Machine-learning estimates, not calculations

With estimated r2SCAN, we obtain for diffusion of Si-site Ru via Si vacancies in 4H-carborundum (q = +3) a migration barrier of 5.19 eV.